Estimates from a network trained on simulations for known or invented materials:

Task: estimate the ML-r²SCAN result for monoclinic Ag₂CdS₂SiTe₂ (C2).
Answer: static dielectric constant ε0 10.9

Task: estimate the ML-r2SCAN and r2SCAN+rVV10 result for orthorhombic BrCaLuS₂ (P2₁2₁2₁).
Answer: static dielectric constant ε0 12.4

Q: What does ML-r²SCAN give for monoclinic ScF₂ (scandium difluoride) (C2/c)?
A: The static dielectric constant ε0 is 8.6.

Task: estimate the ML-r2SCAN+rVV10 and HSE06 result for monoclinic GaHg₂ITe₃ (P2₁).
Answer: static dielectric constant ε0 13.8

Q: What does ML-r2SCAN and r2SCAN+rVV10 give for tetragonal AgInS₄Si (I4̄)?
A: The static dielectric constant ε0 is 8.4.

Task: estimate the ML-r2SCAN and r2SCAN+rVV10 result for orthorhombic Ba₁₄In₃Ir₅Mg₇S₃₃ (Pnma).
Answer: static dielectric constant ε0 13.9

Q: What does ML-r2SCAN and r2SCAN+rVV10 give for AgPS4 (C2/c)?
A: The static dielectric constant ε0 is 8.1.

Task: estimate the ML-r²SCAN result for Cu2TiSi3O8 (P21).
Answer: static dielectric constant ε0 8.3

Task: estimate the ML-r²SCAN result for hexagonal Br₂Nd₂OSe (P6₃/m).
Answer: static dielectric constant ε0 12.5

Q: What does ML-HSE06 give for trigonal Al₂HgO₆Sn₂ (P3̄1m)?
A: The static dielectric constant ε0 is 8.0.

Q: What does ML-r2SCAN+U and HSE06 give for MnGa2MoO6 (C2/c)?
A: The static dielectric constant ε0 is 12.2.

Q: What does ML-r²SCAN give for W3Sb2O12 (Cm)?
A: The static dielectric constant ε0 is 20.7.

Task: estimate the ML-r²SCAN result for hexagonal BCaS₄Y (P6₃cm).
Answer: static dielectric constant ε0 11.2

Q: What does ML-r2SCAN+rVV10 give for monoclinic BaGe₂O₆Pb (Pc)?
A: The static dielectric constant ε0 is 12.1.

Task: estimate the ML-r²SCAN result for monoclinic Cs₂Cu₄Gd₄S₉ (C2/m).
Answer: static dielectric constant ε0 14.2

Q: What does ML-HSE06 give for orthorhombic AsCN₃ (I2₁2₁2₁)?
A: The static dielectric constant ε0 is 5.51.

Task: estimate the ML-r2SCANh result for Ba4Th2GePtO12 (P1).
Answer: static dielectric constant ε0 21.9

Task: estimate the ML-r²SCAN result for triclinic ClO₃ScSe (P1̄).
Answer: static dielectric constant ε0 9.8

Q: What does ML-r2SCAN and r2SCAN+rVV10 give for monoclinic Ba₂CaHfHgSe₅ (C2/c)?
A: The static dielectric constant ε0 is 20.4.

Task: estimate the ML-r2SCAN and r2SCAN+rVV10 result for Zn2O(CN2) (P1).
Answer: static dielectric constant ε0 7.3

Task: estimate the ML-r²SCAN result for tetragonal Ba₂Ir₃O₁₈P₃Ra₄ (P4₂).
Answer: static dielectric constant ε0 14.4

Task: estimate the ML-r2SCAN and r2SCAN+rVV10 result for trigonal Cl₂₉InZr₇ (P31c).
Answer: static dielectric constant ε0 7.4

Task: estimate the ML-r²SCAN result for GeV4O12 (P-1).
Answer: static dielectric constant ε0 20.7

Q: What does ML-r²SCAN give for cubic H₆IrKSr (F4̄3m)?
A: The static dielectric constant ε0 is 7.4.

Task: estimate the ML-r²SCAN result for Ba3Te4O11 (P-1).
Answer: static dielectric constant ε0 16.2

Task: estimate the ML-r²SCAN result for orthorhombic FK₂O₄SrTa (Pnma).
Answer: static dielectric constant ε0 8.5

Q: What does ML-r²SCAN give for orthorhombic In₂MgSb₂Te (Cmc2₁)?
A: The static dielectric constant ε0 is 12.7.

Q: What does ML-r2SCAN+U and PBEsol+U give for orthorhombic B₄Bi₂O₁₅Pb₃Sr₃ (Pbam)?
A: The static dielectric constant ε0 is 18.1.

Q: What does ML-r2SCAN and r2SCAN+rVV10 give for monoclinic HgMg₄Te₁₂Zn₇ (C2)?
A: The static dielectric constant ε0 is 10.0.

Q: What does ML-PBEsol+U give for orthorhombic CaCuO₂ (Cmcm)?
A: The static dielectric constant ε0 is 14.9.

Q: What does ML-r2SCAN+U+rVV10 and HSE06 give for chalcophanite (ZnMn₃O₇·3H₂O)?
A: The static dielectric constant ε0 is 11.1.

Q: What does ML-r²SCAN give for Ta3Co3GaSiAs (C222)?
A: The static dielectric constant ε0 is 27.5.